Surrogate-model predictions

{"formula": "diamond cubic Si", "sg": "Fd-3m", "case": "Cl on Si's site next to interstitial Ni", "xc": "ML-estimated HSE06", "binding energy (positive if they attract) (Cl_Si(+3) + Ni_i(0) → Cl_Si–Ni_i(+3)) [eV]": 0.09}
{"formula": "corundum (aluminum oxide)", "case": "defect pair of a Re-on-Al substitution and the Li interstitial", "xc": "estimated HSE06", "binding energy (positive if they attract) (Re_Al(0) + Li_i(+1) → Re_Al–Li_i(+1)) [eV]": 0.28}